Surrogate-model predictions

{"formula": "monoclinic HfO2", "sg": "P21/c", "case": "W on Hf's site next to interstitial Li", "xc": "estimated HSE06", "binding energy of the complex for (W_Hf-Li_i)^2+ from W_Hf^+ + Li_i^+ (energy cost of separating the pair) [eV]": -0.05}
{"formula": "h-BN", "sg": "P63/mmc", "case": "complex of a Ga substitutional on B and a Mg substitutional on B", "xc": "ML-HSE06", "binding energy of the complex for Fermi level at the conduction band minimum (energy cost of separating the pair) [eV]": -0.7}
{"formula": "4H-SiC", "sg": "P63mc", "case": "C-vacancy-assisted migration of C-site Bi, q=0", "xc": "surrogate r2SCAN", "migration barrier [eV]": 5.17}
{"formula": "GaAs", "case": "complex of a Nb substitutional on Ga and a Ga monovacancy", "xc": "ML-estimated HSE06", "binding energy of the complex for Fermi level in the middle of the gap (energy cost of separating the pair) [eV]": 1.45}
{"formula": "HfZrO4", "sg": "Pc", "case": "complex of a Fe substitutional on Hf and an Y substitutional on Hf, an ordered alloy", "xc": "estimated HSE06", "remark": "shallow levels aren't counted", "acceptor ionization energy (0/-) [eV]": 0.94}
{"formula": "Si2N2O", "sg": "Cmc21", "case": "vacancy of O next to interstitial Ni", "xc": "ML-predicted HSE06", "binding energy of the complex for (V_O-Ni_i)^- from V_O^- + Ni_i^0 (energy cost of separating the pair) [eV]": 1.72}
{"formula": "diamond cubic Si", "sg": "Fd-3m", "case": "interstitial Mn next to interstitial O", "xc": "ML-estimated HSE06", "binding energy of the complex for (Mn_i-O_i)^+ from Mn_i^+ + O_i^0 (energy cost of separating the pair) [eV]": 0.83}
{"formula": "monoclinic ZrO2", "sg": "P21/c", "case": "Na on Zr's site next to W on Zr's site", "xc": "ML-HSE06", "remark": "shallow levels aren't counted", "transition level ε(+/-) measured from the VBM [eV]": 1.19}
{"formula": "beta-Ga2O3", "sg": "C2/m", "case": "complex of a N substitutional on O and an O antisite on the Ga site", "xc": "surrogate HSE06", "remark": "shallow levels aren't counted", "transition level ε(3+/2+) measured from the VBM [eV]": 1.32}
{"formula": "Ge", "case": "complex of a substitutional P impurity and Fe in an interstitial position", "xc": "surrogate HSE06", "binding energy of the complex for Fermi level at the conduction band minimum (energy cost of separating the pair) [eV]": 0.06}
{"formula": "alpha-quartz SiO2", "sg": "P3221", "case": "complex of a Fe substitutional on Si and a Si monovacancy", "xc": "ML-estimated HSE06", "binding energy of the complex for (Fe_Si-V_Si)^2+ from Fe_Si^+ + V_Si^0 + h⁺ (energy cost of separating the pair) [eV]": 2.15}
{"formula": "cubic Sc2O3", "sg": "Ia-3", "case": "complex of a Ga substitutional on O and a Mg substitutional on Sc", "xc": "surrogate HSE06", "binding energy of the complex for (Ga_O-Mg_Sc)^4- from Ga_O^3- + Mg_Sc^- (energy cost of separating the pair) [eV]": -0.67}